A fitted model's guesses for known or invented materials.

Ba₃La₆Ni₃Ge₅N₅ in No. 38
functional: ML-r2SCAN meta-GGA
reflectivity for light of wavelength 633 nm: 39.3 %

AlPt2Rh9 in C2/c
functional: ML-r2SCAN meta-GGA
minimum Drude plasma frequency over polarization directions: 3.66 eV

Ba₂AlPd₃ in No. 8
functional: ML-r2SCAN meta-GGA
reflectivity for light of wavelength 550 nm: 44.7 %

Fe2SeS in P4mm
functional: ML-r2SCAN+rVV10
phonon free energy F_ph(1000 K): -360 meV/atom

V₂Ga₃FePt₆ in No. 164
functional: ML-r2SCAN meta-GGA
interband ε_2 at 0.75 eV: 45.0

Na2Mn3O7 in P-1, at 300 K
functional: ML-r2SCAN+U
median MFP of heat-carrying phonons: 25.7 nm

FeMoSe in P4/nmm
functional: ML-r2SCAN meta-GGA
interband ε_2 at 5 eV: 9.2

La₃In₉Ag₃Pt₁₃ in No. 2
functional: ML-r2SCAN meta-GGA
stiffness matrix element C44: 36.7 GPa

Rh₂PtSn in No. 166
functional: ML-r2SCAN meta-GGA
L* (CIELAB colour): 82.4

BaSn6Bi2 in C2/m
functional: ML-r2SCAN+rVV10
reflectivity for light of wavelength 550 nm: 65.7 %

Ga₂SbO₄ in No. 126
functional: ML-r2SCAN meta-GGA
estimated smallest direct gap including spin–orbit coupling (SOC): 2.98 eV

BaAl₂Cl₈ in No. 13
functional: ML-r2SCAN+rVV10
elastic anisotropy index Aᵁ: 1.54

InₓGa₁₋ₓN (x = 0.125)/InₓAl₁₋ₓN (x = 0.3125) interface, coherently strained to (0001)-oriented GaN
functional: ML-HSE06 + SOC
estimated energy gap of the second layer: 2.93 eV

LaGdTa₂O₈ in No. 12, 300 K
functional: ML-r2SCAN meta-GGA
phonon frequency at which cumulative κ_lat reaches 50% of the total: 58.0 cm^-1

Hf3Mg6Zr8Ti4C2N in Pc
functional: ML-r2SCAN meta-GGA
sound velocity v_T (shear mode): 3.12 km s⁻¹

RuSn₆Te₂ in No. 189
functional: ML-r2SCAN+rVV10
interband ε_2 at 0.5 eV: 47